Surrogate-model predictions

[ML-r2SCAN+rVV10] MgCN2(01-12) (R-3m) covered by Ti6O(10-10) (P-31c) (remark: this method failed a lab check: work of separation): work of separation = 1.32 J/m^2
[ML-r2SCAN+rVV10] K2PtCl4(111) (P4/mmm) covered by YSi2(001) (I4_1/amd) (remark: this method failed a lab check: work of separation): work of separation = 0.38 J/m^2
[ML-r2SCAN+rVV10] RuO2(100) (P4_2/mnm) covered by TiSe(10-10) (P6_3/mmc): work of separation = 3 J/m^2
[ML-r2SCAN+rVV10] ZrSi(111)/AgMg(110) interface (remark: this method has passed no lab check, and failed one on pairs that react): work of separation = 2.08 J/m^2
[ML-r2SCAN+rVV10] corundum-type In2O3(01−12)/Os(0001) interface (remark: this method failed a lab check: a work of adhesion's change between two substrates): work of separation = 2.05 J/m^2
[ML-r2SCAN+rVV10] C2/m Ga2O3(100) on R-3m LiRhO2(10-14): work of separation = 2.5 J/m^2
[ML-r2SCAN+rVV10] P63/mmc Nb2AlC(0001) on Pm-3m HfIr3(111): work of separation = 5.67 J/m^2
[ML-r2SCAN+rVV10] CuBSe2(110) (I-42d) covered by Mo2GaC(0001) (P6_3/mmc) (remark: this method failed a lab check: work of separation): work of separation = 2.96 J/m^2
[ML-r2SCAN+rVV10] ZrW2(110) (Fd-3m) covered by Ti2AlC(0001) (P6_3/mmc): work of separation = 4.42 J/m^2
[ML-r2SCAN+rVV10] Fd-3m HfW2(111) on Im-3m Nb(110): work of separation = 5.75 J/m^2
[ML-r2SCAN+rVV10] Nb(110) (Im-3m) covered by Sc5Ge3(10-10) (P6_3/mcm): work of separation = 3.67 J/m^2
[ML-r2SCAN+rVV10] R-3m CuGaO2(01-12) on Pbcm CaNb2O4(100): work of separation = 1.26 J/m^2
[ML-r2SCAN+rVV10] CsPbF3(100) (Pm-3m) covered by Li(110) (Im-3m) (remark: this method failed a lab check: work of separation): work of separation = 0.92 J/m^2
[ML-r2SCAN+rVV10] AlGaAs2(112) (P-4m2) [zincblende (110)] covered by Nb2Se(100) (C2/m) (remark: this method failed a lab check: work of separation): work of separation = 1.08 J/m^2
[ML-r2SCAN+rVV10] CuAlSe2(110) (I-42d) covered by KErTe2(10-14) (R-3m): work of separation = 0.46 J/m^2
[ML-r2SCAN+rVV10] Pb(111) (Fm-3m) covered by AuZn(110) (Pm-3m): work of separation = 1.38 J/m^2
[ML-r2SCAN+rVV10] Cu2ZnSnS4(001) (I-4) covered by VIr3(100) (Pm-3m) (remark: this method failed a lab check: work of separation): work of separation = 2.71 J/m^2
[ML-r2SCAN+rVV10] P4/nmm InBi(001) on Fm-3m PbS(100) (remark: this method failed a lab check: work of separation): work of separation = 0.35 J/m^2
[ML-r2SCAN+rVV10] ZnS(100) (F-43m) covered by La(0001) (P6_3/mmc) (remark: this method failed a lab check: work of separation): work of separation = 2.34 J/m^2
[ML-r2SCAN+rVV10] Pnma NaMgF3(101) on F-43m ZnS(100): work of separation = 0.76 J/m^2
[ML-r2SCAN+rVV10] Li3TaO4(001) (C2/c) covered by NdCd(100) (Pm-3m) (remark: this method failed a lab check: work of separation): work of separation = 1.27 J/m^2
[ML-r2SCAN+rVV10] Hf5Al3N(10-10) (P6_3/mcm) covered by Au(100) (Fm-3m): work of separation = 3.72 J/m^2
[ML-r2SCAN+rVV10] Pm-3m TmIn3(111) on Fd-3m C(111) (remark: this method failed a lab check: work of separation): work of separation = 3.95 J/m^2
[ML-r2SCAN+rVV10] LiO(0001) (P6_3/mmc) covered by SrSb2O6(11-20) (P-31m): work of separation = 0.99 J/m^2